Y3Cu [P4/mmm] | ML-r²SCAN | C33: 76 GPa
SrMn2SnO6 [P1] | ML-r2SCAN+U | C33: 211 GPa
orthorhombic FrGaH4 (francium gallium hydride) [Pnma, No. 62] | ML-r²SCAN | C33: 19 GPa
La4GeSbSe2 [P2/m] | ML-r2SCAN+rVV10 | C33: 97 GPa
Zn2MnF6 [R3] | ML-r2SCAN+U and HSE06 | C33: 85 GPa
trigonal Ca2MgRu2 intermetallic [P-3m1, No. 164] | ML-r²SCAN | C33: 84 GPa
rhombohedral Sc2Mg3Ga6Al9 intermetallic [R-3m, No. 166] | ML-r²SCAN | C33: 122 GPa
orthorhombic Cs3Br7 (cesium bromide) [Cmce, No. 64] | ML-r2SCAN+rVV10 | C33: 21 GPa
Hf3Mn2Zn [P4/mmm] | ML-r²SCAN | C33: 143 GPa
MnZnTe2 [Cm] | ML-r²SCAN | C33: 67 GPa
triclinic C15H12Cl6OPbS2 [P-1, No. 2] | ML-r2SCAN+rVV10 | C33: 23 GPa
tetragonal CuAu4 intermetallic [I4/mmm, No. 139] | ML-r²SCAN | C33: 166 GPa
orthorhombic As2Te3O11 [Fmm2, No. 42] | ML-r²SCAN | C33: 56 GPa
tetragonal TiSc intermetallic [P4/nmm, No. 129] | ML-r²SCAN | C33: 98 GPa
monoclinic Hf8C4Bi [C2/m, No. 12] | ML-r²SCAN | C33: 256 GPa
Zr5MgPb3 [P63/mcm] | ML-r²SCAN | C33: 190 GPa
tetragonal Ti3V2Fe intermetallic [P4/mmm, No. 123] | ML-r²SCAN | C33: 205 GPa
tetragonal Rb2BeSiSe4 [I-4, No. 82] | ML-r²SCAN | C33: 41 GPa
Ba2Pd3O8 [P2221] | ML-r2SCAN+U | C33: 160 GPa
orthorhombic La3ZrAs4 (lanthanum zirconium arsenide) [Cmmm, No. 65] | ML-r2SCAN+rVV10 | C33: 147 GPa
MgCdSe2 [P3m1] | ML-r²SCAN | C33: 83 GPa
tetragonal BaZn2GeCu [I4mm, No. 107] | ML-r²SCAN | C33: 88 GPa
tetragonal La2Ni3Zn4Al intermetallic [P-4m2, No. 115] | ML-r²SCAN | C33: 117 GPa
orthorhombic HfZrGe2 (hafnium zirconium germanide) [Pnma, No. 62] | ML-r²SCAN | C33: 226 GPa